Neural-network predictions for known or invented materials (not first-principles results):

We ran ML-r²SCAN+rVV10 on hexagonal La(0001) deposited on MgSc2S4(100), coincidence cell 2 (remark: this method failed a lab check) and found that its ideal work of separation is 1.8 J m⁻². When amorphous Sc46Si34Y20 oxide is calculated with an ML model of a learned potential, the density ρ is 3.7 g/cm^3.